According to ML-HSE06, Sc₄P₃N₉ (P2₁) has an estimated E_gap of 3.5 eV. At the ML-r2SCAN+rVV10 level, glassy Se₀.₅₈P₀.₂₆Ga₀.₁₆ (remark: a learned potential made the glass) shows a formation energy of -0.2 eV per atom.